Surrogate-model predictions (not simulated directly).

Calculations on Ti3Pt on a c-BN(110) substrate with ML-r2SCAN yield an interface energy of 2.4 J/m².
With ML-DD-r2SCANH, we obtain for GaSiTe (space group R-3m) a predicted band gap of 1.3 eV.
With ML-r2SCAN, we obtain for the Co–Mg exchange defect in Mg6Co7 (space group No. 166) (charge: 0) an energy to exchange two nearby atoms of 0.9 eV.
With ML-r2SCAN, we obtain for crystalline Ti3Ta deposited on Al2O3 (remark: a learned potential made the glass; this method failed a lab check) an effective work function of 3.7 eV.